Learned estimates of DFT results.

Calculations on CaSiAs<sub>2</sub> (space group #122) with ML-r2SCAN0 yield a predicted band-gap energy of 2.6 eV.
With ML-r2SCAN with HSE06 band edges, we obtain for the PdGa<sub>5</sub>/ZnTe (001) metal-semiconductor junction (remark: this method failed a lab check) an n-type Schottky barrier of 1.0 eV.
With ML-r2SCAN+rVV10 with HSE06 band edges, we obtain for an ErSb (100) (Fm-3m) contact on ScNbO<sub>4</sub> (110) (P2/c) (remark: this method failed a lab check; 4f levels left out) an n-type Schottky barrier of 0.7 eV.
With ML-r2SCAN+rVV10, we obtain for amorphous Y52Al38Hf10 oxide (remark: a learned potential made the glass) a formation energy of -3.6 eV/atom.
With ML-r2SCAN+rVV10 with HSE06 band edges, we obtain for Ir (111) on C (110) (diamond structure) an n-type Schottky barrier of 4.1 eV.
With ML-DFT-r2SCAN, we obtain for MgSn(PO<sub>4</sub>)<sub>2</sub> (space group #12) (remark: without LO-TO splitting) a highest-frequency Γ mode without LO–TO splitting of 1214 cm⁻¹.
With ML-DFT-HSE06, we obtain for Ti on Nd's site in Nd2Ti2O5Te2 (space group I4/mmm) (remark: further charges may be stable; 4f levels left out) a (0/+) defect level above the top of the valence band of 0.5 eV.
Calculations on Nb<sub>20.4</sub>Hf<sub>9.6</sub>O<sub>70.1</sub> glass with ML-r2SCAN+rVV10 (remark: a learned potential made the glass) yield a Young's modulus (Y) of 85 GPa.
Calculations on Hf<sub>23.2</sub>Si<sub>5.8</sub>Al<sub>5.1</sub>O<sub>65.8</sub> glass with ML-r2SCAN+rVV10 (remark: a learned potential made the glass) yield a density (d) of 7.5 g/cm3.
With ML-DD-RSH-CAM, we obtain for strontium arsenide (space group #155) a predicted band-gap energy of 1.6 eV.
With ML-HSE06 with spin–orbit coupling, we obtain for the junction between In<sub>0.6875</sub>Ga<sub>0.3125</sub>As<sub>0.625</sub>P<sub>0.375</sub> and In<sub>0.6875</sub>Ga<sub>0.3125</sub>As<sub>0.3125</sub>P<sub>0.6875</sub>, coherently strained to (001)-oriented InAs (remark: this method failed a lab check) an electron barrier from In<sub>0.6875</sub>Ga<sub>0.3125</sub>As<sub>0.625</sub>P<sub>0.375</sub> into In<sub>0.6875</sub>Ga<sub>0.3125</sub>As<sub>0.3125</sub>P<sub>0.6875</sub> of 0.2 eV.
Calculations on NaCu2CoO6 (space group C2/m) with ML-r2SCAN+U yield a formation energy per atom of -0.8 eV/atom.
With ML-DFT-r2SCAN, we obtain for NiBe<sub>3</sub> (space group #221) a bare plasma frequency ω<sub>pl</sub> of 7.3 eV.
With ML-r2SCAN with HSE06 band edges, we obtain for N on Te's site in CaTe2O5 (space group P21/c) (in the growth that favours it most) (remark: further charges may be stable) a formation energy (E<sub>F</sub> = E<sub>g</sub>/2) of 3.3 eV.
With ML-r2SCAN+rVV10, we obtain for ScGe<sub>5</sub>Sn (space group #70) a rigidity modulus of 39 GPa.
With ML-DFT-r2SCAN, we obtain for BaPd<sub>2</sub> (space group #146) a bulk modulus K of 72 GPa.
With ML-r2SCAN+U, we obtain for Po<sub>2</sub>V<sub>2</sub>O<sub>9</sub> (space group #15) a formation energy per atom of -1.8 eV/atom.
Calculations on Ba<sub>3</sub>Pd<sub>7</sub>C<sub>2</sub> (space group #166) with ML-DFT-r2SCAN yield a bulk modulus K of 90 GPa.
With ML-DFT-r2SCAN, we obtain for MgPt<sub>2</sub> (space group #139) a rigidity modulus of 70 GPa.
With ML-r2SCAN with HSE06's shift, we obtain for amorphous Ni48Al40Mg7P5 oxide (remark: a learned potential made the glass; this method failed a lab check) a predicted Tauc band gap of 4.5 eV.
Calculations on Ba<sub>2</sub>RbCuWSeS<sub>4</sub> (space group #11) with ML-r2SCAN+rVV10 yield a formation energy per atom of -1.5 eV/atom.
With an ML model of the study of a defect (r2SCAN+rVV10, against HSE06's band edges), we obtain for the point defect C<sub>As</sub> in Sb<sub>3</sub>AsS<sub>6</sub> (space group #26) (remark: further charges may be stable) a defect formation enthalpy at mid-gap E<sub>F</sub> under the growth conditions most favourable to the defect of 1.9 eV.
Calculations on the point defect Ba<sub>K</sub> in KNaCu<sub>6</sub>S<sub>4</sub> (space group #166) with ML-DD-RSH-CAM (remark: further charges may be stable) yield a (−/0) defect level above the top of the valence band of 2.9 eV.
Calculations on CaSbO<sub>2</sub>Br (space group #11) with ML-DFT-HSE06 yield a predicted band-gap energy of 4.1 eV.
With ML-DFT-r2SCAN, we obtain for Y2Mn9Nb2GeC (space group P-1) a bare plasma frequency ω<sub>pl</sub> of 1.2 eV.
With ML-DFT-r2SCAN, we obtain for SrZn<sub>2</sub>InAl (space group #107) a formation energy per atom of -0.3 eV/atom.
Calculations on ZrNCl monolayer on an In (001) electrode with ML-r2SCAN+rVV10 yield a work of separation without relaxation of 0.3 J/m^2.
With ML-DFT-HSE06, we obtain for Sr<sub>2</sub>TcO<sub>3</sub>Ge (space group #63) a predicted band-gap energy of 0.0 eV.
Calculations on Ca<sub>39.5</sub>Ti<sub>7</sub>O<sub>53.5</sub> glass with ML-DFT-r2SCAN (remark: a learned potential made the glass) yield a static dielectric constant ε<sub>0</sub> of 15.
Calculations on Ca6MgAg5 (space group P2/m) with ML-DFT-r2SCAN yield a bare plasma frequency ω<sub>pl</sub> of 5.2 eV.
Calculations on Ga<sub>3</sub>TeS<sub>2</sub> (space group #164) with ML-DFT-HSE06 yield a predicted band-gap energy of 1.3 eV.
Calculations on Hf<sub>32.8</sub>Al<sub>5.3</sub>O<sub>38.4</sub>N<sub>23.5</sub> glass with ML-DFT-r2SCAN (remark: a learned potential made the glass) yield a static dielectric constant ε<sub>0</sub> of 22.